Estimates, from a fitted model

For each compound: ML-estimated volume per atom [Å³]; ML-estimated thermal conductivity [W/(cm K)]; ML-estimated coefficient of thermal expansion [ppm/K]; ML-estimated Debye temperature [K]
Ag7NiGa2KS8 = 21.0, 0.00319, 15.3, 200
BaCo2PVO8 = 12.58, 0.0216, 10.5, 390
V3Fe2S5O18 = 12.57, 0.0258, 11.6, 400
Bi2GaIn3Sr2Sb3 = 31.1, 0.0074, 15.4, 160
Ti3NaCs6S2O14 = 18.63, 0.0095, 23.2, 260
Sr2H8C5SeNO8 = 10.93, 0.0132, 22.1, 300
H7C6CoBr2O3Cl (P21/c) = 13.34, 0.0181, 24.8, 230
CrH17N4Cl2S3 = 11.03, 0.0188, 24.5, 330
YRbS2O6 (Pnma) = 16.07, 0.0160, 21.6, 300
Ce4Lu5Br2 = 30.1, 0.053, 13.2, 170
Y2Cr4O15 (P-1) = 14.80, 0.0265, 10.7, 340
Mg3NbOTe3 = 23.4, 0.0167, 13.2, 220
Zn3Tl2Se6O18 (P-1) = 14.99, 0.0109, 20.8, 260
Rh7Dy4Sb6 = 19.56, 0.092, 12.2, 270
CsErTiO4 = 16.44, 0.0145, 10.6, 320
MoK3AsO7 = 16.31, 0.0133, 28.2, 290
Ga2Pr2SrO7 = 12.73, 0.0277, 10.5, 490
Ba2Cu10Se4Br7O16 = 18.25, 0.0142, 16.7, 220
Sm8CrTe12.2O0.8Cl = 28.4, 0.0072, 15.6, 200
RuCdPr2O6 = 13.21, 0.0234, 9.1, 360
MgK2As2O7 = 15.14, 0.0206, 19.3, 380
NaMg = 30.0, 0.62, 46.8, 250
TiTe2Cl12 = 29.3, 0.0066, 29.7, 150
Ru2CdMo = 15.32, 0.247, 8.4, 340